Please note that all values here are machine-learned estimates of the indicated method's results, not actual calculations or measurements. Some random noise has been added.

The table lists the ML-estimated r²SCAN interface segregation energy (referenced to the dopant inside the semiconductor, negative if the best interface site attracts it) for beryllium occupying one Ge site at the interface that Ge (110) forms with TiN (rock salt) (remark: an idealized interface) as -0.4 eV.
Question: For a defect pair of a Na interstitial defect and a Si substitutional on O (Na_i–Si_O) in antiferrodistortive SrTiO3, what is the binding energy for neutral pair from neutral constituents (> 0 is attractive) in ML-estimated HSE06? Answer: 1.2 eV.
Within ML-estimated HSE06, the binding energy (positive if they attract) (between neutral defects) for H on N's site next to Mn on Ga's site in wurtzite GaN (P63mc) comes to 0.63 eV.
For reference, the ML-estimated HSE06 E_bind (isolated defects minus complex) for neutral pair from neutral constituents for H on N's site next to interstitial C in h-BN (P63/mmc) is 7.9 eV.
Next is magnesium on the Si sublattice at the interface that SiGe (110) forms with Pd (remark: an idealized interface), where ML-estimated r²SCAN puts the segregation energy (minimum dopant energy over interface sites minus its energy within the semiconductor) at -2.49 eV.
Entry for Be incorporated on the Ge sublattice paired with Mg incorporated on the Si sublattice in zincblende SiGe (F-43m, atomically ordered alloy): ML-estimated HSE06 complex binding energy (positive means attraction) for neutral defects = about 1.28 eV.
Applied to a layer of W (110) on a substrate of C-terminated W2C (110) with boron at a dose of 8.8e14 cm^-2 sandwiched between them (remark: not checked against measurements), ML-estimated r²SCAN gives the impurity-modified work of separation as 3.3 J/m^2.
The ML-estimated HSE06 prediction for the sequential binding energy (energy with which the preformed neutral cluster holds one further neutral interstitial) of the defect in diamond-cubic Ge made by adding the Mn_i defect to the vacancy-dopant cluster Se3V is about 1.94 eV.
Within ML-estimated HSE06, the capture energy (drop in energy on adding one neutral interstitial to the neutral cluster) for a cluster of one Sb substituted next to a vacancy in diamond cubic Si after capturing the Au_i defect comes to 5.0 eV.
ML-estimated HSE06 predicts the E_b (neutral pair from neutral constituents, > 0 is attractive) for the In_Mo-Alᵢ complex in 2H-MoS₂ to be about 1.79 eV.
The ML-estimated r²SCAN functional places the impurity-modified work of separation for Mg (0001) bonded to TiC (001) with 2.9e14 atoms/cm² of aluminum in between (remark: not checked against measurements) at 1.7 J/m^2.
The relaxed film-substrate work of separation that ML-estimated r2SCAN+rVV10 assigns to CuPd (110) on tetragonal zirconia-type HfO2 (101) with oxygen at 0.36 monolayer coverage trapped beneath the film (remark: this method failed a lab check: a work of adhesion's change between two substrates) is about 1.3 J/m^2.
